Surrogate-model predictions

antifluorite Na2Te(110) with an orthorhombic Y3Ge4(001) overlayer
functional: ML-r²SCAN+rVV10
remark: this method failed a lab check: work of separation
ideal work of separation: 0.9 J m-2

SiC(100) (F-43m) with a cubic TaC(100) overlayer
functional: ML-r²SCAN+rVV10
remark: this method failed a lab check: work of separation
ideal work of separation: 3.5 J m-2